| compound | space group | system | method | remark | result |
|---|---|---|---|---|---|
| amorphous 40.8Ta2O5–39.4ZnO–19.7HfO2 (mol%) | - | - | ML-r2SCAN+rVV10 | a learned potential made the glass | volumetric mass density 7.69 g/cm³ |
| ZnIn2As2I2 | #31 | - | ML-r2SCAN+rVV10 | - | estimated band-gap energy 1.01 eV |
| VCrGe2 | #55 | - | ML-PBEsol | - | bulk elastic modulus 177 GPa |
| TiN2O6 | #2 | Ti vacancy migration, ion charge: 2, path: the easiest | ML-HSE06 on a learned potential's paths | - | E_m 1.79 eV |
| Mg8Co | I4/mmm | (101) surface | ML-RPBE | - | RPBE adsorption energy of O -1.90 eV |
| ZnGaFeO4 | #36 | interchange of one Fe atom and one Ga atom, charge: 0 | ML-r2SCAN | - | antisite pair formation energy (nearby sites) 0.41 eV |
| PrIn7Bi2Pb4Se27 | P-1 | Pr on Se's site, in the growth that favours it most | ML-r2SCAN+rVV10 with HSE06 band edges | further charges may be stable | defect formation energy at mid-gap 2.40 eV |
| GaAs1−xSbx (x = 0.125)/AlAs1−xPx (x = 0.125) heterojunction on AlAs(001) | - | - | ML-HSE06 + spin-orbit coupling | this method failed a lab check | CBO (second layer − the first layer) 0.09 eV |
| monoclinic TaSb2(001)/cubic BaSnO3(110) junction | - | - | ML-r2SCAN+rVV10 | this method failed a lab check | interface separation energy 2.54 J/m2 |
| NiZn3 | I-4m2 | (100) surface | ML-r2SCAN | - | WF 4.42 eV |
| SrAu6 | P4/mmm | (113) surface | ML-r2SCAN | - | surface energy 0.80 J/m2 |
| (0 0 1)-oriented Sr3PbSeS3 surface | #123 | - | ML-RPBE | - | ΔE_CO* (RPBE) -0.06 eV |
| monolayer h-BN on a HfTe2 electrode | - | - | ML-r2SCAN+rVV10 with HSE06 band edges | this method failed a lab check | n-type SBH 3.75 eV |
| In0.3125Al0.5Ga0.1875As/AlP heterojunction on Al0.375Ga0.625P(001) | - | - | ML-HSE06 + spin-orbit coupling | this method failed a lab check | VBO (first layer − the second layer) 1.16 eV |
| Nd(OK)3 | P63/m | - | ML-HSE06 | 4f levels left out | estimated band-gap energy 3.50 eV |
| CuBiP2Se6 | #148 | point defect Br_Se, at the defect's most favorable μ limit | ML-r2SCAN+rVV10 with HSE06 band edges | further charges may be stable | defect formation energy at mid-gap 1.13 eV |
| AlN(0001)/Sc5Pb3 interface | - | - | ML-r2SCAN | - | energy per unit interface area 1.44 J/m2 |
| (2 1 0)-oriented ZrCrSb surface | #62 | - | ML-r2SCAN | - | WF 4.07 eV |
| (1 0 0)-oriented RbPu3Ag2Au6I16 surface | #57 | - | an ML model of the study of adsorption in HSE06+D4 (starting from r2SCAN's structures) | - | H* adsorption energy ΔE_ads (hybrid DFT, HSE06+D4) 0.24 eV |
| Sr3RhRu2S9 | #164 | - | ML-r2SCAN | - | E_f -1.14 eV per atom |
| BaCaCrNbO6 | #7 | - | ML-r2SCAN+U | - | bulk elastic modulus 171 GPa |
| Ba10FeSn3Bi10 | #12 | - | ML-r2SCAN+rVV10 | - | bulk elastic modulus 30.3 GPa |
| CuAl2PN4 | #121 | - | ML-r2SCAN | without LO-TO splitting | top zone-centre optical mode 940 cm-1 |
| Ti2CuSi4 | #63 | - | ML-r2SCAN | - | bulk elastic modulus 144 GPa |